# A fitted model's guesses for materials that may not exist

4H-SiC/a-Ho0.7Ga0.3O1.5 interface; ML-r²SCAN with hybrid band edges (remark: a learned potential made the glass; this method failed a lab check; 4f levels left out); ΔEc (insulator minus the semiconductor) -0.2 eV
amorphous Ti2Tm2O7 on 4H-SiC; ML-r²SCAN with hybrid band edges (remark: a learned potential made the glass; this method failed a lab check; 4f levels left out); ΔEc (insulator minus the semiconductor) -0.2 eV
amorphous La0.8Y0.2O1.5 on GaN; ML-r²SCAN with hybrid band edges (remark: a learned potential made the glass; this method failed a lab check); ΔEc (insulator minus the semiconductor) 1.7 eV
In2AsP/a-TaYO4 interface; ML-r²SCAN with hybrid band edges (remark: a learned potential made the glass; this method failed a lab check); ΔEc (insulator minus the semiconductor) 2.7 eV
4H-SiC/a-Sr2Y2O5 interface; ML-r²SCAN with hybrid band edges (remark: a learned potential made the glass; this method failed a lab check); ΔEc (insulator minus the semiconductor) -0.4 eV
amorphous N0.9Ti0.1O1.55 on GaN; ML-r²SCAN with hybrid band edges (remark: a learned potential made the glass; this method failed a lab check); ΔEc (insulator minus the semiconductor) 2.1 eV
Ga2AsP/a-Sn0.8Zr0.2O2 interface; ML-r²SCAN with hybrid band edges (remark: a learned potential made the glass; this method failed a lab check); ΔEc (insulator minus the semiconductor) -1.1 eV
AlGaAs2/a-Ga0.9Dy0.1O1.5 interface; ML-r²SCAN with hybrid band edges (remark: a learned potential made the glass; this method failed a lab check; 4f levels left out); ΔEc (insulator minus the semiconductor) -0.6 eV
amorphous Hf2Dy2O7 on 4H-SiC; ML-r²SCAN with hybrid band edges (remark: a learned potential made the glass; this method failed a lab check; 4f levels left out); ΔEc (insulator minus the semiconductor) 0.4 eV
InP/a-B0.8Ga0.2O1.5 interface; ML-r²SCAN with hybrid band edges (remark: a learned potential made the glass; this method failed a lab check); ΔEc (insulator minus the semiconductor) 3.8 eV
GaN/a-Ca0.6La0.4O1.03N0.11 interface; ML-r²SCAN with hybrid band edges (remark: a learned potential made the glass; this method failed a lab check); ΔEc (insulator minus the semiconductor) 0.8 eV
amorphous Ta0.8Ga0.2O2.3 on GaN; ML-r²SCAN with hybrid band edges (remark: a learned potential made the glass; this method failed a lab check); ΔEc (insulator minus the semiconductor) 1.4 eV